Machine-learning estimates, not calculations

crystal & symmetry & case & functional & remark & result \\
\hline
wurtzite AlN & P63mc & one Mn atom in place of a host Al atom paired with the Li-on-Al substitution at nearest-neighbour distance & estimated HSE06 & shallow levels aren't counted & (-1/-2) level measured from the valence band maximum 2.42 eV \\
monoclinic ZrO2 & - & Al substituting Zr and migrating via a Zr vacancy in the -5 charge state & ML-predicted r2SCAN & - & migration barrier 2.22 eV \\